Machine-learning estimates for possibly hypothetical materials (not simulated directly)

ZrYbCl6 (P-31c)
functional: ML-r2SCAN+D3
rigidity modulus: 7.7 GPa